Surrogate-model predictions

cubic Co2MnGa(110)/cubic InSb(110) interface / ML-estimated r2SCAN+rVV10 (remark: this method failed a lab check: work of separation) / interfacial work of separation 1.77 J m⁻²
tetragonal TaMoN(001)/cubic PrB6(111) interface / ML-estimated r2SCAN+rVV10 / interfacial work of separation 1.48 J m⁻²
Pm-3m HfRu(111) on R-3 NiTiO3(0001) / ML-estimated r2SCAN+rVV10 (remark: this method failed a lab check: work of separation) / interfacial work of separation 2.42 J m⁻²
orthorhombic Zr3AlN(001)/tetragonal Ba2Nb5O9(001) interface / ML-estimated r2SCAN+rVV10 / interfacial work of separation 2.29 J m⁻²
RuAl(110) on top of MgO(110) / ML-estimated r2SCAN+rVV10 (remark: this method failed a lab check: a work of adhesion's change between two substrates) / interfacial work of separation 2.2 J m⁻²
tetragonal CrO2(101)/trigonal SrMg2As2(10-11) interface / ML-estimated r2SCAN+rVV10 (remark: this method failed a lab check: work of separation) / interfacial work of separation 1.43 J m⁻²
hexagonal Hf(10-10)/W5Si3-type V5Si3(101) interface / ML-estimated r2SCAN+rVV10 / interfacial work of separation 4.51 J m⁻²
V(110) on top of NiGe(111) / ML-estimated r2SCAN+rVV10 (remark: this method has passed no lab check, and failed one on pairs that react) / interfacial work of separation 4.03 J m⁻²
tetragonal Hf2Ge(112)/CaF2-type NiSi2(110) interface / ML-estimated r2SCAN+rVV10 / interfacial work of separation 3.07 J m⁻²
Pbam Bi2Al4O9(100) on P-4m2 AlInAs2(112) [zincblende (110)] / ML-estimated r2SCAN+rVV10 / interfacial work of separation 0.72 J m⁻²
3C-Ag(111)/cubic Nb3Sn(110) interface / ML-estimated r2SCAN+rVV10 / interfacial work of separation 2.89 J m⁻²
pyrite-type PdAs2(110)/orthorhombic NiSi(001) interface / ML-estimated r2SCAN+rVV10 / interfacial work of separation 2.21 J m⁻²
Pm-3m CsCl(100) on Pm-3m BaSnO3(100) / ML-estimated r2SCAN+rVV10 / interfacial work of separation 0.61 J m⁻²
monoclinic SrSiO3(11-1)/trigonal Se(10-10) interface / ML-estimated r2SCAN+rVV10 / interfacial work of separation 0.26 J m⁻²
tetragonal TiAl3(101)/rhombohedral Ga2O3(0001) interface / ML-estimated r2SCAN+rVV10 (remark: this method failed a lab check: work of separation) / interfacial work of separation 2.27 J m⁻²
orthorhombic Nb3B4(001)/cubic Xe(111) interface / ML-estimated r2SCAN+rVV10 (remark: this method failed a lab check: work of separation) / interfacial work of separation 0.33 J m⁻²
face-centered cubic Ac(100)/monoclinic ZrSe3(001) interface / ML-estimated r2SCAN+rVV10 (remark: this method failed a lab check: work of separation) / interfacial work of separation 1.9 J m⁻²
cubic ScPt(110)/thortveitite-type In2Si2O7(010) interface / ML-estimated r2SCAN+rVV10 (remark: this method failed a lab check: work of separation) / interfacial work of separation 2.76 J m⁻²
orthorhombic ZrSi(001)/orthorhombic AlGaN2(010) [wurtzite (10-10)] interface / ML-estimated r2SCAN+rVV10 (remark: this method failed a lab check: work of separation) / interfacial work of separation 2.79 J m⁻²
orthorhombic V2B3(010)/rhombohedral Ge4As2Te7(0001) interface / ML-estimated r2SCAN+rVV10 (remark: this method failed a lab check: work of separation) / interfacial work of separation 2.35 J m⁻²
Pnma Ir2Si(001) on Fm-3m CoSi2(111) / ML-estimated r2SCAN+rVV10 / interfacial work of separation 3.51 J m⁻²
rhombohedral Ca2PI(0001)/rhombohedral Ga2O3(0001) interface / ML-estimated r2SCAN+rVV10 / interfacial work of separation 0.24 J m⁻²
body-centered cubic Ta(100)/rhombohedral CrGeTe3(0001) interface / ML-estimated r2SCAN+rVV10 (remark: this method failed a lab check: work of separation) / interfacial work of separation 2.18 J m⁻²
tetragonal ZrSiSe(001)/rhombohedral ZnTiO3(0001) interface / ML-estimated r2SCAN+rVV10 (remark: this method failed a lab check: work of separation) / interfacial work of separation 0.46 J m⁻²
P42/mnm IrO2(100) on P4/mmm CuAu(110) / ML-estimated r2SCAN+rVV10 / interfacial work of separation 2.07 J m⁻²
W(110) on top of PdCoO2(01−11) / ML-estimated r2SCAN+rVV10 (remark: this method has passed no lab check, and failed one on pairs that react) / interfacial work of separation 3.7 J m⁻²
orthorhombic CoAsS(010)/monoclinic Al2O3(100) interface / ML-estimated r2SCAN+rVV10 / interfacial work of separation 0.43 J m⁻²
SiO2(110) (I-42d)/cubic spinel ZnAl2S4(100) interface / ML-estimated r2SCAN+rVV10 / interfacial work of separation 1.88 J m⁻²
TaN(11-20) (P-62m)/hexagonal AuSn(10-10) interface / ML-estimated r2SCAN+rVV10 / interfacial work of separation 1.15 J m⁻²
hexagonal CaAgAs(10-10)/cubic BeSe(111)A interface / ML-estimated r2SCAN+rVV10 / interfacial work of separation 1.16 J m⁻²
Fm-3m Li2O(111) on I4/mmm Ba2ZnN2(001) / ML-estimated r2SCAN+rVV10 / interfacial work of separation 0.73 J m⁻²
tetragonal Pd4S(100)/rhombohedral LaAlO3(01-12) interface / ML-estimated r2SCAN+rVV10 (remark: this method failed a lab check: work of separation) / interfacial work of separation 1.84 J m⁻²